Estimates for ideal, clean interfaces

orthorhombic TiGe2(001)/monoclinic ZnV2O6(10-1) stack
functional: ML-predicted r²SCAN+rVV10
remark: this method failed a lab check: work of separation
work of separation: 1.48 J/m²

CsCl-type LiTl(110)/chalcopyrite CuAlTe2(110) stack
functional: ML-predicted r²SCAN+rVV10
remark: this method failed a lab check: work of separation
work of separation: 0.75 J/m²

β-Mo2N(001)/bcc Li(110) stack
functional: ML-predicted r²SCAN+rVV10
work of separation: 2.14 J/m²

ZnF2(100)/Zr(0001) interface
functional: ML-predicted r²SCAN+rVV10
remark: this method has passed no lab check, and failed one on pairs that react
work of separation: 2.9 J/m²